{"formula": "Al1 Ca2 Ga1 O5", "sg": "Ima2", "xc": "ML-HSE06", "predicted band gap [eV]": 4.56}
{"formula": "ML α-In2Se3 (tetrahedral In down) supported on Zn(10-10)", "xc": "ML-r2SCAN+rVV10 with HSE06 band edges", "remark": "this method failed a lab check", "electron barrier [eV]": 0.24}
{"formula": "tetragonal NbGa3(001)/orthorhombic AlInN2(010) [wurtzite (10-10)] contact", "xc": "ML-r2SCAN+rVV10 with HSE06 band edges", "remark": "this method failed a lab check", "electron barrier [eV]": 0.43}
{"formula": "(210)-oriented Ag3 In1 Zn1 surface", "sg": "P213", "xc": "an ML model of the study of adsorption in HSE06 (starting from r2SCAN's structures)", "adsorption energy of OH by HSE06 [eV]": 0.00}
{"formula": "Mg2Fe5Zn5", "sg": "Pmmm", "xc": "ML-r2SCAN+rVV10", "energy of formation [eV per atom]": 0.03}
{"formula": "As1 Ce1 Cl2 Cs2 S3", "sg": "Pnma", "xc": "ML-r2SCAN+rVV10", "predicted band gap [eV]": 0.98}
{"formula": "junction between LaLuO3 and Pb0.5Sr0.5TiO3 grown on Ba0.5Pb0.5Zr0.25Sn0.75O3(001)", "xc": "an ML model of a dielectric-dependent hybrid + SOC", "remark": "this method failed a lab check", "electron barrier from the first layer into the second [eV]": -3.49}
{"formula": "amorphous S64Ge18Si18", "xc": "ML-r2SCAN+D3", "remark": "a learned potential made the glass", "predicted gap without tail states [eV]": 2.54}
{"formula": "interface between crystalline HfTi and ZrO2, with 7 O/nm² at the interface", "xc": "ML-r2SCAN", "remark": "a learned potential made the glass", "unrelaxed work of separation [J/m²]": 3.52}
{"formula": "Bi1 Mn2 Nb1 S6", "sg": "R3", "xc": "ML-HSE06", "electronic permittivity": 12.1}
{"formula": "Cr1 F7 Th1", "sg": "P21/c", "xc": "ML-r2SCAN", "energy of formation [eV per atom]": -3.77}
{"formula": "magnesium antimonate (MgSb2O6)", "sg": "P-31m", "xc": "ML-r2SCANh", "remark": "without LO-TO splitting", "top optical phonon [cm⁻¹]": 694}